Predictions of a model fitted to DFT for materials that may not exist (not first-principles results).

ML-DFT (r2SCAN) predicts that AgAlSiO4 (space group I-4) has an ε_elec from r2SCAN of 2.79. ML-hybrid DFT (HSE06) predicts that Ba2MnF6 (space group P-3m1) has a high-frequency dielectric constant ε∞ of 2.47.